Estimated by a model fitted to DFT

| compound | method | remark | work of separation (WoS) [J m-2] |
|---|---|---|---|
| Ni(100) [Fm-3m]/ZrRh3(100) [Pm-3m] stack | estimated r2SCAN+rVV10 | - | 4.5 |
| I4/mmm TiH2(101) on I4/mmm MoSi2(001) | estimated r2SCAN+rVV10 | - | 2.4 |
| Ta2Se3(10-1) [P21/m]/Ba3MgNb2O9(11-20) [P-3m1] stack | estimated r2SCAN+rVV10 | this method failed a lab check: work of separation | 1 |
| CuMnAs(100) [P4/nmm]/TiW(100) [Fd-3m] [bcc (100)] stack | estimated r2SCAN+rVV10 | - | 3.3 |
| Zr5Si3(10-10) [P63/mcm]/Bi2OS2(001) [P4/nmm] stack | estimated r2SCAN+rVV10 | this method failed a lab check: work of separation | 2.9 |
| Pm-3m TiRu(100) on I4/mmm Sr2TiO4(001) | estimated r2SCAN+rVV10 | this method failed a lab check: work of separation | 1.5 |
| HfMo2(100) [Fd-3m]/Ta2Se(001) [P4/nmm] stack | estimated r2SCAN+rVV10 | - | 1.9 |
| P63/mmc Sr(0001) on Pm-3m ErMg(110) | estimated r2SCAN+rVV10 | - | 1.3 |
| I4/mmm Ba2HfS4(001) on P3121 BeF2(01-11) | estimated r2SCAN+rVV10 | - | 0.6 |
| Pd4Se(001) [P-421c]/Fe2O3(01-12) [R-3c] stack | estimated r2SCAN+rVV10 | this method failed a lab check: work of separation | 1.9 |
| ZrSi2(021) [Cmcm]/PdSi(011) [Pnma] stack | estimated r2SCAN+rVV10 | - | 2.1 |
| Na2Se(110) [Fm-3m]/MgTa2O6(101) [P42/mnm] stack | estimated r2SCAN+rVV10 | - | 0.7 |
| Cu2GeS3(010) [Cc]/BN(0001) [P63/mmc] stack | estimated r2SCAN+rVV10 | - | 0.3 |
| ZnO(11-20) [P63mc]/CuBr(110) [F-43m] stack | estimated r2SCAN+rVV10 | - | 0.6 |
| PdSb2(111) [Pa-3]/Ti3O(0001) [P-31c] stack | estimated r2SCAN+rVV10 | - | 3.4 |
| BaO2(001) [I4/mmm]/CaHCl(001) [P4/nmm] stack | estimated r2SCAN+rVV10 | - | 0.5 |